These calculated values have been blurred a little, so none is exact.

The value we adopt for the approximate hybrid DFT (HSE06) interface segregation energy with respect to a bulk-like site in Si0.25Ge0.75 of selenium replacing germanium or silicon at the interface between the Ge layer and the Si0.25Ge0.75(001) substrate (1.59 × 10¹⁴ atoms per square centimeter) (remark: the alloy is an ordered stand-in) is about -0.07 eV.
Using approximate DFT (r2SCAN), we find that the interface segregation energy E_seg with respect to bulk Si for tin occupying germanium or silicon sites at the interface of silicon grown on (001)-oriented Si0.75Ge0.25 (0.41 × 10¹⁴ atoms per square centimeter) (remark: the alloy is an ordered stand-in) is -0.07 eV.
For C in place of Ge or Si at the interface of Ge on Si(111) (0.65×10¹⁴ per cm²), the interface segregation energy E_seg with respect to bulk Si at the approximate DFT (r2SCAN) level of theory is -0.02 eV.
Entry for Cl in an interfacial interstitial site of the Si-on-Si0.75Ge0.25(001) heterostructure (0.83 × 10¹⁴ atoms per square centimeter) (remark: the alloy is an ordered stand-in): approximate DFT (r2SCAN) interface segregation energy E_seg with respect to bulk Si = about -0.10 eV.
With approximate DFT (r2SCAN), the interface segregation energy E_seg with respect to bulk Si for Cl as an interstitial at the interface of Si0.75Ge0.25 on Si(001) (1.69×10¹⁴ per cm²) (remark: the alloy is an ordered stand-in) is about -0.1 eV.
For substitutional Al on Ge or Si sites at the Ge/Si(110) interface (1.59 × 10¹⁴ atoms per square centimeter), we find the approximate hybrid DFT (HSE06) interface segregation energy E_seg with respect to bulk Ge to be 0.00 eV.
